crystal & theory & remark & conduction band discontinuity ΔEc (positive if higher in the second layer) [eV] \\
\hline
β-(AlxGa1−x)2O3 (x = 0.75)/β-AlInxGa1−xO3 (x = 0.25) heterojunction grown on β-In0.25Ga1.75O3(−201) & an ML model of a dielectric-dependent hybrid with spin–orbit coupling & this method failed a lab check & -0.5 \\
PbTiO3/PbTixGe1−xO3 (x = 0.25) heterojunction grown on LaAl0.5Ga0.5O3(001) & an ML model of a dielectric-dependent hybrid with spin–orbit coupling & this method failed a lab check & 0.2 \\
β-(InxGa1−x)2O3 (x = 0.125)/β-AlInxGa1−xO3 (x = 0.5) heterojunction grown on β-Al0.5Ga1.5O3(010) & an ML model of a dielectric-dependent hybrid with spin–orbit coupling & this method failed a lab check & 0.2 \\
PbZrO3/LaScO3 heterojunction grown on SrHfO3(001) & an ML model of a dielectric-dependent hybrid with spin–orbit coupling & this method failed a lab check & 1.9 \\
NaTaO3/SrHfO3 heterojunction grown on SrTiO3(001) & an ML model of a dielectric-dependent hybrid with spin–orbit coupling & this method failed a lab check & 1.9 \\
BaSnO3/LaInO3 heterojunction grown on Sr0.5Pb0.5SnO3(001) & an ML model of a dielectric-dependent hybrid with spin–orbit coupling & this method failed a lab check & 2.2 \\
NaxAg1−xTaO3 (x = 0.5)/BaxCa1−xZrO3 (x = 0.5) heterojunction grown on NdGaO3(001) & an ML model of a dielectric-dependent hybrid with spin–orbit coupling & this method failed a lab check & 1.2 \\
KxAg1−xNbO3 (x = 0.5)/LaScO3 heterojunction grown on NdScO3(001) & an ML model of a dielectric-dependent hybrid with spin–orbit coupling & this method failed a lab check & 3.1 \\
β-Al1.25Ga0.75O3/β-Al0.5In0.25Ga1.25O3 on β-Ga2O3(001) & an ML model of a dielectric-dependent hybrid with spin–orbit coupling & this method failed a lab check & -0.9 \\
AgTaO3/BaSnO3 heterojunction grown on Ba0.5Pb0.5ZrO3(001) & an ML model of a dielectric-dependent hybrid with spin–orbit coupling & this method failed a lab check & -1.0 \\
CaSnO3/YInO3 heterojunction grown on KNbO3(001) & an ML model of a dielectric-dependent hybrid with spin–orbit coupling & this method failed a lab check & 1.0 \\
β-In0.5Ga1.5O3/β-Al0.5Ga1.5O3 on β-Al0.25Ga1.75O3(001) & an ML model of a dielectric-dependent hybrid with spin–orbit coupling & this method failed a lab check & 0.8 \\
BiScO3/CaHfO3 heterojunction grown on Ca0.5Pb0.5SnO3(001) & an ML model of a dielectric-dependent hybrid with spin–orbit coupling & this method failed a lab check & 2.0 \\
KNbO3/PbZrxTi1−xO3 (x = 0.5) heterojunction grown on LSAT(001) & an ML model of a dielectric-dependent hybrid with spin–orbit coupling & this method failed a lab check & 1.2 \\
PbHfO3/BaxSr1−xTiO3 (x = 0.5) heterojunction grown on SrHf0.5Ti0.5O3(001) & an ML model of a dielectric-dependent hybrid with spin–orbit coupling & this method failed a lab check & -0.6 \\
KNbO3/KTa0.75Sb0.25O3 on BiLuO3(001) & an ML model of a dielectric-dependent hybrid with spin–orbit coupling & this method failed a lab check & 0.7 \\